{"compound": "crystalline Ti3WN4 on a-HfO2", "method": "ML-r2SCAN", "remark": "a learned potential made the glass; this method failed a lab check", "Φ_m,eff [eV]": 3.70}